Learned estimates of DFT results (not calculations)

## ScYF₆ (Pm, #6)
ML-DD-r2SCANH results
excess of the least direct gap over the band gap by DD-r2SCANH: 0.025 eV

## Cd2Zn2AsSeSBr (P2221)
ML-DD-r2SCANH with spin-orbit coupling results
excess of the least direct gap over the band gap by DD-r2SCANH: 0.001 eV

## RhCoBeO₄ (Imma, #74)
ML-DD-r2SCANH with spin-orbit coupling results
excess of the least direct gap over the band gap by DD-r2SCANH: 0.015 eV

## BaMg3PdRh6Se14 (Fd-3m)
ML-DD-r2SCANH with spin-orbit coupling results
excess of the least direct gap over the band gap by DD-r2SCANH: 0.050 eV

## SnHfSrS₄ (Pc, #7)
ML-DD-r2SCANH with spin-orbit coupling results
excess of the least direct gap over the band gap by DD-r2SCANH: 0.096 eV

## Sr₄P₂PtS₃O₁₇ (P2₁, #4)
ML-DD-r2SCANH with spin-orbit coupling results
excess of the least direct gap over the band gap by DD-r2SCANH: 0.029 eV

## YAlS3 (Cmc21)
ML-DD-r2SCANH with spin-orbit coupling results
excess of the least direct gap over the band gap by DD-r2SCANH: 0.123 eV

## PuAg₂KCl₆ (R-3, #148)
ML-DD-r2SCANH with spin-orbit coupling results
excess of the least direct gap over the band gap by DD-r2SCANH: 0.105 eV